Estimates, from a fitted model

# ML-estimated fundamental band gap [electronvolts]
AgCe2CsSe4 = 1.6
RbSe = 1.9
orthorhombic Cs2PAgSe4 (Fddd, No. 70) = 2.1
BiOBr0.31I0.69 = 1.8
CsBi0.75Sb0.25Te2 = 0.33
ZrCoO3 = 2.9
BiI0.1Br0.9O = 2.3
Ag5NdBa2Se6 = 1.5
Mg2Sr2B4O10 = 6.6
In2Te3O12 = 3.0
HgTa0.08Pd1.92Se3 = 0.75
CoAlCl4 = 3.4
Zn4Ba2K3N5 = 1.4
BiGdO9W2 = 3.5
Cs0.15Rb0.85Zn4P3 = 1.4
Na2ZnSi2Se6 = 3.0
Mg0.34Mn0.66SiN2 = 3.7
monoclinic CuCdAs2O7 (C2, No. 5) = 3.0
Li0.8Zn0.2Ge1.7Ga0.3N3 = 3.6
KAs2F7 = 5.9
InNaS4Ge = 3.0
BiCu3As3S12 = 1.4
Co2.25Bi6.75S6O7.5 = 1.1
SnAl2Te3 = 1.3
ErCeSe3 = 1.1
AsReO4 = 1.1
C2CoNF3 = 3.9
WO1.22S0.78 = 1.8
V4EuKO12 = 2.3
monoclinic SrLa2B10Te3.8S15.2 (C2, No. 5) = 2.4
Ce0.7Cd3Sb3La0.3 = 0.23
Cu2AsHSe5 = 1.4